Estimates from a network trained on simulations for real and hypothetical materials (not calculations):

Cr (Im-3m), dilute Mo solute
functional: ML-r²SCAN
solution energy E_sol (elemental solute reference): 0.59 eV